Machine-learning estimates, not calculations

HfZrO4 [Pc], Sb on the Zr site beside Mg in place of one Hf atom, an ordered alloy
functional: ML-HSE06
remark: shallow levels aren't counted
position of the +2/+1 level above the VBM: 0.63 eV

ZrO2 [P42/nmc], S hopping via vacancies, tetragonal, on O's site, paired with a vacancy of O, charge +2
functional: ML-r2SCAN
migration barrier: 1.56 eV

ferroelectric orthorhombic HfO2, nearest-neighbor pair of substitutional Si on the Hf sublattice and In at a Hf site
functional: ML-HSE06
binding energy (positive if they attract) (In_Hf(0) + Si_Hf(+1) → In_Hf–Si_Hf(+1)): 0.47 eV

4H-SiC, Ge at a site normally held by Si in the first coordination shell of one H atom in an interstitial position
functional: surrogate HSE06
binding energy with the Fermi level at the conduction band's bottom: -0.02 eV